# Machine-learning estimates for real and hypothetical materials (not simulated directly)

ML-r2SCAN+rVV10 run on Cu2CePbCl8 [P-1, triclinic] finished: imaginary part of the interband dielectric function at 1.5 eV = 0.566
ML-r2SCAN run on BiInO2 [Pnma] finished: highest plasma frequency ω_p in any direction = 3.92 eV
ML-r2SCAN run on Pt4Mo3Ni4V4Mn [P4mm, tetragonal] finished: real dielectric function ε_1(633 nm) = -2.7
ML-r2SCAN run on ZnIn7Ru2Pt2Rh4 [P-4m2] finished: hyperbolic spectral bandwidth Δ(ħω) = 0.000 eV
ML-r2SCAN run on Al3RhY [I4mm, tetragonal] finished: product of resistivity and mean free path = 12.3 ×10⁻¹⁶ Ω m²
ML-r2SCAN+rVV10 run on rhombohedral perovskite PrAlO3(11-20)/cubic AlAs(110) finished: dipole-induced potential shift at the interface = -1.67 eV
ML-r2SCAN run on InPd6NiTe [P4/mmm, tetragonal] finished: imaginary part of the interband dielectric function at 2 eV = 21.2
ML-r2SCAN+U run on Bi6O13 [Cm, monoclinic] finished: Debye temperature = 283 K